{"compound": "C10H4Ag2O9", "space_group": "C2/c", "method": "ML-r2SCAN+rVV10 shifted to the HSE06 gap", "zero-frequency electronic birefringence Δn(0)": 0.4}
{"compound": "Br6IrNaPb2", "space_group": "R3", "method": "ML-r2SCAN+rVV10 shifted to the HSE06 gap", "zero-frequency electronic birefringence Δn(0)": 0.03}
{"compound": "AcClIMnPbTl", "space_group": "C2/c", "method": "ML-r2SCAN+rVV10 shifted to the HSE06 gap", "zero-frequency electronic birefringence Δn(0)": 0.3}
{"compound": "As2Se4Sr", "space_group": "P1", "method": "ML-r2SCAN+rVV10 shifted to the HSE06 gap", "zero-frequency electronic birefringence Δn(0)": 0.5}
{"compound": "CsYBeS3", "space_group": "Cmcm", "method": "ML-r2SCAN+rVV10 shifted to the HSE06 gap", "zero-frequency electronic birefringence Δn(0)": 0.10}
{"compound": "Br2TiSiO5", "space_group": "P4/nmm", "method": "ML-r2SCAN shifted to the HSE06 gap", "zero-frequency electronic birefringence Δn(0)": 0.3}
{"compound": "KNaHfCl6", "space_group": "P-31c", "method": "ML-r2SCAN+rVV10 shifted to the HSE06 gap", "zero-frequency electronic birefringence Δn(0)": 0.004}
{"compound": "Y2WO5", "space_group": "Pnma", "method": "ML-r2SCAN+U shifted to the HSE06 gap", "zero-frequency electronic birefringence Δn(0)": 0.06}